# Values estimated by a neural network for materials that may not exist (not simulated directly)

We ran ML-r2SCAN+rVV10 with HSE06 band edges on the Pt(111)/ZnTiO3(10−14) interface and found that its electron barrier is 2.04 eV.

We ran ML-r2SCAN+rVV10 with HSE06 band edges on Cu3Au(111) on HfO2(001) (baddeleyite structure) and found that its electron barrier is 1.81 eV.

When the Ni(001)/NaCl(001) interface is calculated with ML-r2SCAN+rVV10 with HSE06 band edges, the electron barrier is 2.39 eV.

When the Pt(001)/BaF2(110) interface is calculated with ML-r2SCAN+rVV10 with HSE06 band edges, the electron barrier is 4.82 eV.

We ran ML-r2SCAN+rVV10 with HSE06 band edges on the Al(111)/Sr2TiO4(001) interface and found that its electron barrier is -0.16 eV.

When the Ni(111)/ZnWO4(010) interface is calculated with ML-r2SCAN+rVV10 with HSE06 band edges, the electron barrier is 0.63 eV.

We ran ML-r2SCAN+rVV10 with HSE06 band edges on the TiAl(101)/Li3PO4(010) interface and found that its electron barrier is 3.45 eV.

We ran ML-r2SCAN+rVV10 with HSE06 band edges on Al3Sc(111) on Ta3N5(110) (pseudobrookite structure) and found that its electron barrier is 0.24 eV.

We ran ML-r2SCAN+rVV10 with HSE06 band edges on the Au(111)/NaCl(001) interface and found that its electron barrier is 3.72 eV.

We ran ML-r2SCAN+rVV10 with HSE06 band edges on the Ru(0001)/KMgF3(110) interface and found that its electron barrier is 3.57 eV.

When the CuAu(101)/CaO(110) interface is calculated with ML-r2SCAN+rVV10 with HSE06 band edges, the electron barrier is 2.51 eV.

We ran ML-r2SCAN+rVV10 with HSE06 band edges on the Tl(0001)/corundum-type Al2O3(11−20) interface and found that its electron barrier is 2.53 eV.

When the Pb(111)/YAlO3(100) interface is calculated with ML-r2SCAN+rVV10 with HSE06 band edges, the electron barrier is 3.14 eV.

We ran ML-r2SCAN+rVV10 with HSE06 band edges on the Ca(111)/corundum-type Ga2O3(11−20) interface and found that its electron barrier is 0.02 eV.

When the Co(0001)/brookite-type TiO2(110) interface is calculated with ML-r2SCAN+rVV10 with HSE06 band edges, the electron barrier is 0.44 eV.

When TiN(001) on Ta3N5(110) (pseudobrookite structure) is calculated with ML-r2SCAN+rVV10 with HSE06 band edges, the electron barrier is 0.24 eV.